Compound	Space group	Case	Method	Remark	Result
Cu1 Sm1 Sn1	P63mc, hexagonal	(20-21) facet	ML-r²SCAN	-	γ_surf 1.26 J/m2
Ge(111) with a Mo3P overlayer	-	-	ML-r²SCAN	-	areal energy density of the interface 1.08 J/m2
K3 Mg2 O8 Rb1 Si2	Pca21, orthorhombic	(100) facet	ML-r2SCAN+rVV10	-	γ_surf 0.97 J/m2
VTe2/ZrS3 monolayer junction	-	-	ML-r2SCAN+rVV10	-	unrelaxed work of separation W_sep 0.30 J/m2
Au1 Pt1 Zn1 Zr1	F-43m, cubic	-	ML-r²SCAN	-	resistivity ρ at 300 K 50 uOhm cm
F12 Ni1 V2	P-1, triclinic	-	ML-r2SCAN+U and PBEsol+U	-	total (electronic + ionic) dielectric constant 6.18
SrCaSn(100) (Pnma)/BeO(10-10) (P63mc) heterostructure	-	-	ML-r2SCAN+rVV10 with HSE06 band edges	-	VBM of the film relative to the substrate 5.97 eV
amorphous silicon aluminum oxynitride (Al/(Si+Al) = 0.44, N/(N+O) = 0.54)	-	-	ML-r2SCAN with HSE06's shift	a learned potential made the glass; this method failed a lab check	estimated E_g (Tauc) 5.00 eV
Ag2 La2 O2 Se1 Te1	P4mm, tetragonal	substitutional N impurity at the O site (N_O)	ML-r2SCAN with HSE06 band edges	further charges may be stable	(0/1-) level relative to the valence band maximum 0.00 eV
InAlAs2(001) with a ZrOs overlayer	-	-	ML-r²SCAN	-	areal energy density of the interface 0.55 J/m2
In0.3125Ga0.6875As/InAs0.75Sb0.25 heterojunction, (110) orientation, at the in-plane lattice constant of GaSb	-	-	ML-HSE06 + SOC	this method failed a lab check	VBM of the first layer relative to the second layer -0.10 eV
Cd2 Hg1 S3	I-4m2, tetragonal	-	ML-r2SCAN+rVV10	-	hole effective mass 0.86 m_0
Cd2Sn2As3N	C2	-	ML-r2SCAN+rVV10	-	estimated energy gap 0.00 eV
In5 Lu6 O18 Y1	Cm, monoclinic	-	ML-r²SCAN	-	effective mass of electrons 0.39 m_0
P63/mmc TaS2(0001) on C2/c SrSiO3(11-1)	-	-	ML-r2SCAN+rVV10	this method failed a lab check	work of separation (WoS) 0.44 J/m2
NbSe2/MoSe2 monolayer junction	-	-	ML-r2SCAN+rVV10 with HSE06 band edges	this method failed a lab check	n-type SBH 1.63 eV
C1 Nb1 Se1 Zr1	P-6m2, hexagonal	-	ML-r²SCAN	-	modulus of rigidity 113 GPa
B17 C15	R3m, rhombohedral	(01-15) facet	ML-r²SCAN	-	γ_surf 2.94 J/m2
stack with a mixed oxide of tungsten (75%) and sodium (25%) between amorphous SiO2 and amorphous HfO2	-	-	ML-r²SCAN	a learned potential made the glass; this method failed a lab check; the HfO2 is largely crystalline	threshold voltage shift -0.670 V
Sn(101) (I41/amd)/Nb(111) (Im-3m)	-	-	ML-r2SCAN+rVV10	this method failed a lab check	work of separation (WoS) 3.26 J/m2
Nb(110)/HfS2 monolayer junction	-	-	ML-r2SCAN+rVV10 with HSE06 band edges	this method failed a lab check	n-type SBH 0.44 eV
Cd1 Mn2 O8	P-3m1, trigonal	-	ML-r2SCAN+rVV10	-	effective mass of electrons 3.3 m_0
Ti2OF5	I4/mmm	-	ML-HSE06	-	estimated energy gap 0.39 eV
AlIr3Sn4	P4/mmm	(001) surface	ML-r²SCAN	-	work function φ 4.28 eV
Ag1 Al1 Se4 Si1	I-4, tetragonal	(210) facet	ML-r2SCAN+rVV10	-	γ_surf 0.62 J/m2
NiCrTe3	R-3	-	ML-r²SCAN	-	B_0 58 GPa
Cu1 K1 S3 Th1	Cmcm, orthorhombic	-	ML-r²SCAN	-	electronic part of the relative permittivity at the r²SCAN level 5.14
amorphous Si0.35Te0.28Se0.37	-	-	ML-r2SCAN+D3	a learned potential made the glass	energy of formation -0.21 eV per atom
Cu1 Nb1 Se2	P63mc, hexagonal	-	ML-r2SCAN+rVV10	-	B_0 108 GPa
In2 Pt1 Sc1	P4/mmm, tetragonal	-	ML-r²SCAN	-	plasma frequency 5.10 eV
Ba1 Bi1 Ni1 Pa1 S6	P21/c, monoclinic	-	ML-r2SCAN+rVV10	-	estimated energy gap 1.09 eV
B1 O5 P1 Ra1	P3221, trigonal	(10-10) facet, from the bulk band edges	ML-HSE06	-	ionization energy 7.90 eV